Neural-network predictions

Sn2CuNi4Y in #166
functional: ML-DFT-r2SCAN
estimated bandgap: 0.00 eV

Ag2Ca4O7 in #14
functional: ML-r2SCAN+U
estimated bandgap: 1.28 eV